Approximate values from a learned model for real and hypothetical materials (not calculations).

an ML model of a learned potential run on melt-quenched amorphous As₃₁Ta₁₀Se₄₈Te₁₁ finished: ρ = 4.71 g/cm³
an ML model of a learned potential run on melt-quenched amorphous Ge₃₂As₅₉Te₉ finished: ρ = 4.91 g/cm³
an ML model of a learned potential run on melt-quenched amorphous Ge₄₅S₁₅Se₄₀ finished: ρ = 4.27 g/cm³
an ML model of a learned potential run on amorphous Si90Ta10 oxynitride with 20% N finished: ρ = 2.98 g/cm³
an ML model of a learned potential run on amorphous Ge24Te60Se16 finished: ρ = 5.07 g/cm³
an ML model of a learned potential run on amorphous Si77Al20Ti3 oxide finished: ρ = 2.25 g/cm³
an ML model of a learned potential run on amorphous As oxynitride with 28% N finished: ρ = 3.96 g/cm³
an ML model of a learned potential run on melt-quenched amorphous 52SrO–42SiO₂–6TiO₂ (mol%) finished: ρ = 3.68 g/cm³
an ML model of a learned potential run on amorphous Si58Ta29Mg13 oxide finished: ρ = 3.85 g/cm³
an ML model of a learned potential run on melt-quenched amorphous Al₃₄S₆₆ finished: ρ = 2.47 g/cm³
an ML model of a learned potential run on melt-quenched amorphous 52.7Al₂O₃–33.6SrO–13.7TiO₂ (mol%) finished: ρ = 3.34 g/cm³
an ML model of a learned potential run on melt-quenched amorphous Si₀.₅₇Sc₀.₂₂Al₀.₂₁O₁.₀₈₇N₀.₄₆₆ finished: ρ = 2.91 g/cm³